Surrogate-model predictions

- ferroelectric orthorhombic HfO2, Cu_Hf–Y_Hf: ML-predicted HSE06 binding energy of the complex for Cu_Hf^{2-} + Y_Hf^{-} → (Cu_Hf-Y_Hf)^{3-} (isolated defects minus complex) -0.06 eV